README: all listed values are machine-learned estimates of what the stated method would give and should not be cited as calculations or measurements. Some random noise has been added.

Evaluating the segregation energy (minimum dopant energy over interface sites minus its energy within the semiconductor) for substitutional S on the Si site at the buried interface of Zr5Ge3-covered Si(001) (remark: an idealized interface) with estimated r2SCAN gives -3.0 eV.
Modelling a complex of the Bi_Ge substitutional defect and one Zr atom in an interstitial position at nearest-neighbour separation in SiGe, ordered as zinc blende (the real alloy is random) with estimated HSE06, one finds that the pair binding strength (energy by which the neutral pair lies below its separate neutral constituents) is 0.64 eV.
Checked the estimated r2SCAN interface segregation energy (referenced to the dopant inside the semiconductor, negative if the best interface site attracts it) for the N_Si substitutional defect at the interface of Si(110) with an overlayer of ScNi2Ga (relaxed from COD 1523490) (remark: an idealized interface) and got -2.9 eV.
Here the relaxed film-substrate work of separation for an overlayer of Ca(111) on TaN-ended Ta2N(-12-11) (ε-Fe2N structure) with 11.8 Cr atoms per square nanometre at the buried interface (remark: this method has passed no lab check, and failed one on pairs that react) is given by estimated r2SCAN+rVV10 as about 2.1 J/m².
According to estimated HSE06, the neutral-pair binding energy for a complex of In substituting for La and a single H atom replacing O at nearest-neighbour separation in hexagonal La2O3 equals 0.3 eV.
